Estimates only: a machine-learned model predicted what each named method would give, and no value below is a calculation or measurement. Some random noise has been added.

ML-predicted r2SCAN+rVV10 predicts the interfacial work of separation (both surfaces relaxed, impurity retained by the one that binds it more strongly) for the bismuth(0001)/rutile-type silica(110) stack with 13.5 titanium atoms per square nanometre between the layers (remark: this method failed a lab check: a work of adhesion's change between two substrates) to be 1.3 J/m2.
The value we adopt for the ML-predicted DFT (r2SCAN) work of separation of the interface between copper(111) and molybdenum dioxide (1̄01) containing oxygen at a coverage of 0.47 ML (remark: not checked against measurements) is 1.6 J/m2.
Method: ML-predicted DFT (r2SCAN); property: interfacial work of separation; structure: sodium(110) on lanthanum aluminate (112̄0) with carbon impurities at 8.7e14 cm⁻² between them (remark: not checked against measurements); value: 0.7 J/m2.
[ML-predicted r2SCAN+rVV10] The relaxed work of adhesion for calcium(111)/Ti-terminated Ti₂AlC(0001) with fluorine at 1.71 monolayer coverage between film and substrate (remark: this method has passed no lab check, and failed one on pairs that react) is 1.1 J/m2.
Method: ML-predicted r2SCAN+rVV10; property: relaxed work of separation (cost per unit area of detaching the film, with the impurity on the more favourable face); structure: tungsten(110) on lanthanum oxybromide (001) with sulfur at 3/4 monolayer coverage between them (remark: this method failed a lab check: a work of adhesion's change between two substrates); value: 0.4 J/m2.
For the osmium(0001)/vanadium monoboride (111) interface with magnesium at 4.8 atoms per nm² (remark: this method has passed no lab check, and failed one on pairs that react), we find the ML-predicted r2SCAN+rVV10 relaxed separation work (lower of the values for leaving the impurity on the film or on the substrate) to be 2.6 J/m2.
[ML-predicted r2SCAN+rVV10] The relaxed separation energy per unit area for niobium(110) on B-terminated ditantalum boride (001) with zirconium at a coverage of 0.44 ML where the two meet (remark: this method has passed no lab check, and failed one on pairs that react) is 2.9 J/m2.
ML-predicted DFT (r2SCAN) | tungsten(110) in contact with TaN-terminated ditantalum nitride (101̄1) across an interface containing boron at a dose of 2.8e14 cm^-2 (remark: not checked against measurements) | relaxed film-substrate work of separation | 3.43 J/m2
